# Surrogate-model predictions for real and hypothetical materials

We ran ML-r²SCAN on BeScSi (I41md, No. 109) and found that its E_form is -0.61 eV atom⁻¹.

We ran ML-r²SCAN on MnI2O6 (P21, No. 4) and found that its predicted bandgap is 2.05 eV.

When PdIr2Mn (P63/mmc, No. 194) is calculated with ML-r²SCAN, the E_form is -0.15 eV atom⁻¹.

When Al2BeLa (I4/mmm, No. 139) is calculated with ML-r²SCAN, the unscreened plasma frequency is 3.79 eV.

We ran ML-r²SCAN on the (11-22) surface of Ga3In2ScO9 (P63cm, No. 185) (from the bulk band edges) and found that its ionization potential is 6.98 eV.

When C14H20Tc2N4S4 (P1, No. 1) is calculated with ML-r2SCAN+rVV10, the E_form is -0.10 eV atom⁻¹.

We ran ML-r²SCAN on AgScSi (Pnma, No. 62) and found that its unscreened plasma frequency is 1.18 eV.

When single-layer MoSSe (S side down)/Ca2N is calculated with ML-r2SCAN+rVV10 with HSE06 band edges (remark: this method failed a lab check), the n-type barrier height is 0.42 eV.

When the (11-1) surface of K2CS3 (C2/c, No. 15) (from the bulk band edges) is calculated with ML-r2SCAN+rVV10, the ionization potential is 4.63 eV.

We ran ML-r2SCAN+D4 on RbPH2S2 (Pm, No. 6) and found that its E_form is -0.60 eV atom⁻¹.

We ran ML-r²SCAN on amorphous Ge16Se51Te33 (remark: a learned potential made the glass) and found that its DC dielectric constant is 14.9.

When La2O2Te(102) (I4/mmm) deposited on TiN(100) (Fm-3m) is calculated with ML-r2SCAN+rVV10 (remark: this method failed a lab check), the W_sep is 0.88 J/m^2.

We ran ML-r2SCAN with hybrid band edges on the Ge/a-Y0.9Mg0.1O1.45 interface (remark: a learned potential made the glass; this method failed a lab check) and found that its CBO (Y0.9Mg0.1O1.45 relative to Ge) is 2.49 eV.

We ran ML-r2SCAN+rVV10 on amorphous Ti16Sb21Si31Se32 (remark: a learned potential made the glass) and found that its tensile modulus is 42.8 GPa.

We ran ML-r2SCAN+rVV10 on the neutral V_Ta defect in TaMgLiO3 (Cm, No. 8) (Ta-rich limit) and found that its E_f is 1.82 eV.

When FeB2O4 (I-4, No. 82) (T/K = 300) is calculated with ML-r2SCAN+U, the κ_lat without phonon-isotope scattering is 13.4 W/(m·K).